A fitted model's guesses for materials that may not exist (not first-principles results).

ML-HSE06 with spin–orbit coupling gives In₀.₅₆₂₅Al₀.₀₆₂₅Ga₀.₃₇₅As/AlAsP (P content 75%) on a (001) AlAs₀.₃₁₂₅P₀.₆₈₇₅ substrate (remark: this method failed a lab check) a ΔEc (second layer relative to the first layer) of 0.07 eV.
ML-HSE06 with spin–orbit coupling gives InAsP (P content 62.5%)/In₀.₅₆₂₅Al₀.₀₆₂₅Ga₀.₃₇₅As on a (001) InP substrate (remark: this method failed a lab check) a ΔEc (second layer relative to the first layer) of -0.10 eV.
ML-HSE06 with spin–orbit coupling predicts that In₀.₆₂₅Al₀.₃₇₅As₀.₆₈₇₅Sb₀.₃₁₂₅/InGaSb (In content 6.25%) on a (110) GaSb substrate (remark: this method failed a lab check) has a ΔEc (second layer relative to the first layer) of 0.36 eV.
ML-HSE06 with spin–orbit coupling predicts that Al0.6875Ga0.3125P/In0.1875Al0.8125As0.625Sb0.375 on InP(001) (remark: this method failed a lab check) has a ΔEc (second layer relative to the first layer) of 0.64 eV.
ML-HSE06 with spin–orbit coupling gives InAsP (P content 43.75%)/InAlAs (In content 31.25%) on a (001) GaAs substrate (remark: this method failed a lab check) a ΔEc (second layer relative to the first layer) of 0.68 eV.
ML-HSE06 with spin–orbit coupling gives AlAsSb (Sb content 81.25%)/AlSb on a (001) CdTe substrate (remark: this method failed a lab check) a ΔEc (second layer relative to the first layer) of 0.17 eV.
ML-HSE06 with spin–orbit coupling predicts that SiGe (Ge content 46.875%)/SiGe (Ge content 25%) on a (001) Si substrate (remark: this method failed a lab check) has a ΔEc (second layer relative to the first layer) of -0.08 eV.
ML-HSE06 with spin–orbit coupling gives In₀.₅Al₀.₃₇₅Ga₀.₁₂₅As/In₀.₂₅Ga₀.₇₅As₀.₇₅P₀.₂₅ on a (001) GaAs substrate (remark: this method failed a lab check) a ΔEc (second layer relative to the first layer) of -0.07 eV.
ML-HSE06 with spin–orbit coupling predicts that In₀.₁₈₇₅Ga₀.₈₁₂₅As₀.₂₅P₀.₇₅/AlGaP (Al content 62.5%) on a (110) GaAs substrate (remark: this method failed a lab check) has a ΔEc (second layer relative to the first layer) of -0.16 eV.
ML-HSE06 with spin–orbit coupling predicts that InAlSb (In content 68.75%)/AlSb on a (001) InAs substrate (remark: this method failed a lab check) has a ΔEc (second layer relative to the first layer) of 0.24 eV.
ML-HSE06 with spin–orbit coupling predicts that In0.5625Ga0.4375As0.5P0.5/GaP on GaAs(001) (remark: this method failed a lab check) has a ΔEc (second layer relative to the first layer) of 0.17 eV.
ML-HSE06 with spin–orbit coupling predicts that In₀.₈₁₂₅Al₀.₁₂₅Ga₀.₀₆₂₅As/InP on a (001) AlAs₀.₂₅Sb₀.₇₅ substrate (remark: this method failed a lab check) has a ΔEc (second layer relative to the first layer) of 0.31 eV.
ML-HSE06 with spin–orbit coupling gives Zn0.375Cd0.625Se/In0.25Ga0.75Sb on In0.125Ga0.875Sb(110) (remark: this method failed a lab check) a ΔEc (second layer relative to the first layer) of 0.55 eV.
ML-HSE06 with spin–orbit coupling gives Si0.625Ge0.375/Si0.40625Ge0.5Sn0.09375 on Ge(001) (remark: this method failed a lab check) a ΔEc (second layer relative to the first layer) of 0.36 eV.
ML-HSE06 with spin–orbit coupling predicts that ZnCdSe (Zn content 81.25%)/SiGe (Ge content 53.125%) on a (001) Si₀.₂₅Ge₀.₇₅ substrate (remark: this method failed a lab check) has a ΔEc (second layer relative to the first layer) of -0.04 eV.
ML-HSE06 with spin–orbit coupling gives In0.25Ga0.75As0.0625Sb0.9375/InAs0.375P0.625 on GaSb(001) (remark: this method failed a lab check) a ΔEc (second layer relative to the first layer) of -0.42 eV.
ML-HSE06 with spin–orbit coupling gives Si0.09375Ge0.90625/Si0.78125Ge0.21875 on Ge(001) (remark: this method failed a lab check) a ΔEc (second layer relative to the first layer) of -0.62 eV.
ML-HSE06 with spin–orbit coupling gives GaAs/In₀.₁₈₇₅Ga₀.₈₁₂₅As₀.₇₅Sb₀.₂₅ on a (001) GaAs substrate (remark: this method failed a lab check) a ΔEc (second layer relative to the first layer) of -0.12 eV.
ML-HSE06 with spin–orbit coupling predicts that MgSSe (Se content 50%)/Si₀.₁₈₇₅Ge₀.₇₈₁₂₅Sn₀.₀₃₁₂₅ on a (001) AlAs₀.₇₅P₀.₂₅ substrate (remark: this method failed a lab check) has a ΔEc (second layer relative to the first layer) of -0.32 eV.
ML-HSE06 with spin–orbit coupling predicts that Hg₀.₅₆₂₅Zn₀.₁₂₅Mg₀.₃₁₂₅Se₀.₆₂₅Te₀.₃₇₅/In₀.₈₁₂₅Al₀.₁₈₇₅As₀.₆₈₇₅Sb₀.₃₁₂₅ on a (001) GaSb substrate (remark: this method failed a lab check) has a ΔEc (second layer relative to the first layer) of 0.11 eV.
ML-HSE06 with spin–orbit coupling predicts that AlSb/AlGaAs (Al content 93.75%) on a (001) Zn₀.₃₇₅Cd₀.₆₂₅Se substrate (remark: this method failed a lab check) has a ΔEc (second layer relative to the first layer) of -0.32 eV.
ML-HSE06 with spin–orbit coupling gives InGaP (In content 62.5%)/In₀.₈₁₂₅Al₀.₀₆₂₅Ga₀.₁₂₅As₀.₂₅P₀.₇₅ on a (001) InP substrate (remark: this method failed a lab check) a ΔEc (second layer relative to the first layer) of -0.12 eV.
ML-HSE06 with spin–orbit coupling predicts that AlGaN (Al content 12.5%)/In₀.₁₂₅Al₀.₃₇₅Ga₀.₅N on a (0001) AlN substrate (remark: this method failed a lab check) has a ΔEc (second layer relative to the first layer) of -0.16 eV.
ML-HSE06 with spin–orbit coupling predicts that GaAs/InAlP (In content 50%) on a (001) GaP₀.₆₂₅Sb₀.₃₇₅ substrate (remark: this method failed a lab check) has a ΔEc (second layer relative to the first layer) of 0.18 eV.